Formula & Space group & System & Theory & Enthalpy of solution from the pure element [eV] \\
\hline
Zr & P6$_3$/mmc, no. 194 & dilute Cu dopant & ML-DFT-r2SCAN & 0.58 \\
P & Cmce, no. 64 & dilute Pt dopant & ML-r2SCAN+rVV10 & 0.40 \\
Mn & I$\bar{4}$3m, no. 217 & dilute Sc dopant & ML-DFT-r2SCAN & -0.26 \\
Cr & Im$\bar{3}$m, no. 229 & dilute Ca dopant & ML-DFT-r2SCAN & 3.74 \\